# Output of a DFT surrogate for materials that may not exist

Calculations on Hf2ON2 (C2/m) with ML-r²SCAN yield an estimated energy gap of 2.34 eV. Calculations on the ζ-Fe2N-type W2C(010)/cubic HfO2(111) interface with ML-r2SCAN+rVV10 (remark: this method failed a lab check) yield an ideal work of separation of 2.31 J m-2. With ML-r2SCAN with HSE06's shift, we obtain for glassy Si0.84K0.12Zr0.04O0.26N1.04 (remark: a learned potential made the glass; this method failed a lab check) an estimated Tauc-plot optical bandgap of 3.75 eV. Calculations on Sc7MgIr16Ru8 (Fm-3m) with ML-r2SCAN, quasi-harmonic to first order yield an αV/3 at 300 K (r2SCAN) of 7.4 ×10⁻⁶ K⁻¹. Calculations on La12Hf3Ti4Rh15N2 (P-42m) with ML-r²SCAN yield a K0 of 100 GPa. With ML-r2SCAN+rVV10 with HSE06 band edges, we obtain for Fe(110) on Si3N4(10−10) (α-silicon nitride structure) an electron Schottky barrier of 3.71 eV. With ML-r2SCAN+U, we obtain for Rb2Sr3Cr3ReO14 (P21/m) a G-modulus of 25.7 GPa. With ML-r²SCAN, we obtain for glassy Si0.91Sc0.09O1.35N0.4 (remark: a learned potential made the glass) an estimated bandgap energy with band tails included of 3.41 eV. Calculations on the (Y_La + La_Y) defect complex in La2Y3Pt4 (P21/c) (charge: 0) with ML-r²SCAN yield a defect formation energy E_form of a closely spaced antisite pair of 0.11 eV. Calculations on the Td-MoTe2/monolayer WSe2 contact with ML-r2SCAN+rVV10 yield an unrelaxed work of separation W_sep of 0.27 J m-2. Calculations on Ra3TiIr2O9 (P63/mmc) with ML-r²SCAN (remark: without LO-TO splitting) yield a highest Γ-point phonon frequency of 733 cm^-1. Calculations on a LaPd3/Si(001) stack with ML-r2SCAN with HSE06 band edges (remark: this method failed a lab check) yield an electron Schottky barrier of 0.47 eV. Calculations on As replacing S in Be2TeS (I-42d) with ML-HSE06 (remark: further charges may be stable) yield a charge-state transition level (−1/0) referenced to the VBM of 0.90 eV. With ML-r²SCAN, we obtain for Sr3Tb2O6 (P42/mnm) a G-modulus of 41.0 GPa. With ML-r2SCAN+rVV10, we obtain for bilayer Y2SiBr2 (group 166) (remark: this method failed a lab check) a W_sep of 0.214 J m-2. Calculations on YRh2 on diamond(111) with ML-r²SCAN yield an energy per unit interface area of 3.47 J m-2. Calculations on Sr6Au3O (P21/c) with ML-r²SCAN yield an enthalpy of formation of -1.04 eV per atom. With ML-r²SCAN, we obtain for Nb6Te4As2H3C3 (Pbcm) an estimated energy gap of 0.00 eV. Calculations on the (001) surface of Ag3SBr (Cmcm) (from the bulk band edges) with ML-r2SCAN+rVV10 yield an ionization potential of 5.80 eV. With ML-r²SCAN, we obtain for AgNiPd3Se4 (P21) a G-modulus of 24.3 GPa. Calculations on glassy C23H29N9Si39 (density 2.308 g/cm³) with ML-r2SCAN+rVV10 (remark: a learned potential made the glass) yield a Young's modulus (Y) of 148 GPa. With ML-r²SCAN, we obtain for AuAsO4 (Cc) a static εr of 6.21. With ML-r2SCAN with hybrid band edges, we obtain for an a-Zr0.9Al0.1O1.95/InAs stack (remark: a learned potential made the glass; this method failed a lab check) an electron tunneling barrier of 2.95 eV. With ML-r²SCAN, we obtain for a dilute Al solute in Zn (I41/amd) a solution energy relative to the elemental solute of 0.11 eV.